A fitted model's guesses

We ran ML-r2SCAN+rVV10 on I41md NbAs(103) on R-3m MgB9N(0001) (remark: this method failed a lab check) and found that its work of separation is 2.23 J/m².
When orthorhombic perovskite BaTiO3(010)/Gd3NbO7(111) is calculated with ML-r2SCAN+rVV10 (remark: this method failed a lab check), the work of separation is 1.80 J/m².